(010)-oriented Cs8Ga2Se7 surface (P21/c, No. 14) by ML-r²SCAN -> ionization potential 3.2 eV
(011)-oriented Al3As3Hg3LaSe6Y surface (P-1, No. 2) by ML-r²SCAN -> ionization potential 5.6 eV
(001)-oriented K2Mn2Nb2OS7 surface (P21, No. 4) by ML-r2SCAN+U+rVV10 -> ionization potential 4.8 eV
(010)-oriented CaMgP2Sr surface (Cmc21, No. 36) by ML-r2SCAN+rVV10 -> ionization potential 3.1 eV
(110)-oriented AlBa3FO4 surface (I4/mcm, No. 140) by ML-r²SCAN -> ionization potential 4.0 eV
(100)-oriented CeCsO12P4 surface (P21, No. 4) by ML-r2SCAN+U+rVV10 -> ionization potential 5.5 eV
Sr24AsSb5I30 (C2/m), (100) surface by ML-r²SCAN -> ionization potential 4.2 eV
(102)-oriented Ga2GeN4Zn surface (I-42m, No. 121) by ML-r²SCAN -> ionization potential 5.6 eV
(122)-oriented PS2Se2Y surface (P-1, No. 2) by ML-r2SCAN+rVV10 -> ionization potential 6.3 eV
(0001)-oriented CF2N2Zn2 surface (P-3m1, No. 164) by ML-r²SCAN -> ionization potential 6.9 eV
(013)-oriented AgBaS3Sc surface (P21/m, No. 11) by ML-r²SCAN -> ionization potential 4.5 eV
(01-12)-oriented Na2Ni3O21Rh3V6 surface (P3m1, No. 156) by ML-r2SCAN+U -> ionization potential 5.1 eV
(0001)-oriented MgO6SiYb2 surface (R-3, No. 148) by ML-r²SCAN -> ionization potential 4.7 eV
(100)-oriented AlAs8Ga7 surface (F-43m, No. 216) by ML-r²SCAN -> ionization potential 5.1 eV
(001)-oriented Cl4I2Pb3 surface (Imma, No. 74) by ML-r2SCAN+rVV10 -> ionization potential 6.9 eV
(101)-oriented Cl8Mn2W surface (Pnnm, No. 58) by ML-r2SCAN+D4 -> ionization potential 6.3 eV
(110)-oriented Ca2N3Ta surface (Cmc21, No. 36) by ML-r²SCAN -> ionization potential 3.3 eV
(110)-oriented Al8Bi2O15 surface (C2/c, No. 15) by ML-r²SCAN -> ionization potential 6.3 eV
(20-1)-oriented C6H4Ag2N4 surface (P21/c, No. 14) by ML-r2SCAN+rVV10 -> ionization potential 5.6 eV
LiSbF6 (R-3), (21-31) surface by ML-r2SCAN+rVV10 -> ionization potential 10.3 eV
(20-1)-oriented BiRh2SbZr2 surface (Pm, No. 6) by ML-r²SCAN -> ionization potential 4.0 eV
(001)-oriented P3S19Sc15 surface (P1, No. 1) by ML-r²SCAN -> ionization potential 5.3 eV
CuGaSe2 (P-4m2), (100) surface by ML-r2SCAN+rVV10 -> ionization potential 5.2 eV
(131)-oriented C18H12N4O4 surface (Cmce, No. 64) by ML-r²SCAN -> ionization potential 5.7 eV